Machine-learned estimates follow: all values approximate what the named method would give, and none is a calculation or measurement. Some random noise has been added.

ML-estimated HSE06 predicts the binding energy (positive if they attract) (between neutral defects) for the titanium-molybdenum pair (Ti_Ga–Mo_Ga) in beta-Ga2O3 (C2/m) to be 0.0 eV.
In ML-estimated HSE06, the neutral-interstitial binding energy associated with the N2V cluster in Si after capturing the Zr interstitial is 3.2 eV.
When an extra F atom between lattice sites at the interface of Ge (100) with an overlayer of a-Ga₂O₃ (remark: an idealized interface; a learned potential made the glass) is treated with ML-estimated r²SCAN, the segregation energy per atom (most stable interface position minus a position inside the semiconductor) is -0.78 eV.
The ML-estimated r²SCAN number for the dopant segregation energy (positive if the dopant prefers the semiconductor interior to every interface site) of an extra H atom between lattice sites located at the Ge (110)/LaSi (FeB type) boundary (remark: an idealized interface) is -1.24 eV.
What does ML-estimated HSE06 give for the complex binding energy for neutral pair from neutral constituents (positive if bound) of the ($\mathrm{Na_{i}}$ + $\mathrm{Cr_{i}}$) complex in tetragonal tin(II) oxide? 1.2 eV.
For the binding energy (positive if they attract) (between neutral defects) of vanadium at the Si position next to a Zn interstitial in alpha-quartz SiO₂, ML-estimated HSE06 yields 1.5 eV.
Going by ML-estimated HSE06, the binding energy (positive if they attract) (between neutral defects) for substitutional C on the O site adjacent to substitutional Se on the O site in ordered Hf0.5Zr0.5O2 (Pc, an ordered alloy) should be 1.1 eV.
